# Machine-learning estimates for real and hypothetical materials (not first-principles results)

Calculations on GaAsP (P fraction 0.6875)/AlGaAs (Al fraction 0.75), pseudomorphic on AlP(001) with ML-HSE06 with spin–orbit coupling (remark: this method failed a lab check) yield an E$_c$(Al$_{0.75}$Ga$_{0.25}$As) - E$_c$(GaAs$_{0.3125}$P$_{0.6875}$) of -0.39 eV.

With ML-HSE06 with spin–orbit coupling, we obtain for In0.5625Al0.4375As0.9375Sb0.0625/InAs0.125P0.875 on InP(001) (remark: this method failed a lab check) an E$_c$(InAs$_{0.125}$P$_{0.875}$) - E$_c$(In$_{0.5625}$Al$_{0.4375}$As$_{0.9375}$Sb$_{0.0625}$) of -0.17 eV.